Machine-learning estimates, not calculations

the AuZn(111) (Pm-3m)/AlP(110) (F-43m) interface was studied in ML-predicted r²SCAN+rVV10 (remark: this method failed a lab check: work of separation), where its work of separation equals 1.45 J/m².